Properties predicted by machine learning.

Calculations on I41/a ZrGeO4(001) on I41/a BaMoO4(001) with ML-r2SCAN+rVV10 with HSE06 band edges yield a valence-band offset (ZrGeO₄ minus BaMoO₄) of 0.17 eV. Calculations on AuSbO3 in C2/m with ML-r2SCAN yield an E_form of -0.93 eV atom⁻¹.